These calculated values have been blurred a little, so none is exact.

For As migration by the interstitial mechanism in MgO (Fm-3m, rock-salt, charge -1), the 3D migration barrier expected from approximate r²SCAN is about 1.1 eV.
Result for the C_O–Ge_In complex in bixbyite In₂O₃ (remark: the host may rearrange around C_O–Ge_In(+5); C_O–Ge_In(+5) may not be converged), approximate r²SCAN level, metastable ε(5+/6+) − Ev: about -0.27 eV.
Next is the junction between InAsP (P fraction 0.375) and indium phosphide, coherently strained to (110)-oriented InP, where approximate HSE06 with spin–orbit coupling puts the band offset VBM(InAs₀.₆₂₅P₀.₃₇₅) − VBM(InP) at about 0.5 eV.
Question: For Si0.71875Ge0.28125/Si on Si(001), what is the band offset CBM(Si) − CBM(Si₀.₇₁₈₇₅Ge₀.₂₈₁₂₅) in approximate HSE06 with spin–orbit coupling? Answer: -0.1 eV.
Method: approximate r2SCAN+rVV10 with HSE06 band edges; property: band offset CBM(LaOBr) − CBM(ZrSeS); structure: 1L-lanthanum oxybromide/1L-ZrSeS; value: about 2.34 eV.
With approximate HSE, the Ec − ε(3-/1-) for the Ge_Y–Oᵢ complex in cubic Y₂O₃ (Ia3̄, No. 206) (remark: Ge_Y–O_i(-1) is lower with its parts further apart) is 2.1 eV.
For 1L-molybdenum sulfide selenide/1L-ZrSeS, approximate r2SCAN+rVV10 with HSE06 band edges gives the band offset CBM(MoSeS) − CBM(ZrSeS) as about 0.17 eV.
For reference, the approximate r²SCAN impurity segregation energy (interface minus bulk Al₀.₂₅Ga₀.₇₅As) for P in place of As at the interface of Al0.25Ga0.75As on GaAs(001) (0.78×10¹⁴ per cm²) is about -0.01 eV.
For reference, the approximate r2SCAN+rVV10 with HSE06 band edges band offset VBM(Mo₀.₅W₀.₅Se₂) − VBM(phosphorene) for 1L-phosphorene/1L-Mo₀.₅W₀.₅Se₂ (remark: this method failed a lab check: barrier for holes) is -0.07 eV.
The value we adopt for the approximate r²SCAN migration barrier along [0 1 0] of Pd diffusing interstitially in θ-Al₂O₃ (q=0) is 0.3 eV.
The value we adopt for the approximate r²SCAN lowest obtained energy ΔE_min at 3.61 Å defect spacing and charge +3, measured from the closest-pair configuration of Sb on Sn's site next to a vacancy of O in rutile SnO2 (P42/mnm) is about -0.34 eV.
[approximate r²SCAN] The impurity segregation energy (interface minus bulk Si₀.₅Ge₀.₅) for carbon replacing germanium or silicon at the interface of Si₀.₅Ge₀.₅ grown on (001)-oriented germanium (1.55 x 10^14 cm^-2) (remark: the alloy is an ordered stand-in) is about -0.09 eV.
We report the approximate r2SCAN+rVV10 with HSE06 band edges band offset VBM(MgAl₂Se₄) − VBM(HfS₂) for 1L-hafnium disulfide/1L-MgAl₂Se₄ (remark: this method failed a lab check: barrier for holes) as 1.31 eV.
Evaluating the migration barrier at least along [1 0 0] for In diffusing interstitially in zinc blende BAs (q=+1) (remark: In r2SCAN another form that isn't compact lies up to 0.4 eV below the one that the barrier counts from) with approximate HSE gives about 2.75 eV.
For the oxygen-decorated Σ5(310) grain boundary of molybdenum (solute in interstice 1, 2-fold supercell), approximate r2SCAN (VASP, on a learned potential's structure, cutoff ev: 450, mesh ang: 32, semicore: True) gives the per-defect segregation energy as about -2.61 eV.
Our approximate r2SCAN with hybrid band edges estimate of the band offset VBM(GaN) − VBM(Sc₀.₆La₀.₄O₁.₅) for amorphous Sc0.6La0.4O1.5 on GaN (remark: a learned potential made the glass) is 0.9 eV.
Next is the Al_Hf–N_O complex in monoclinic HfZrO₄ (Pc, No. 7, ordered mixed crystal), where approximate r²SCAN puts the lowest obtained energy ΔE_min at 4.09 Å defect spacing and charge -2, measured from the closest-pair configuration at about -0.21 eV.
Estimated Ec − ε(1-/0) for the Be_B–Mg_B complex in hexagonal BN (remark: Be_B–Mg_B(0) has rearranged away from the named sites; Be_B–Mg_B(-1) has rearranged away from the named sites) (approximate HSE): about 3.79 eV.
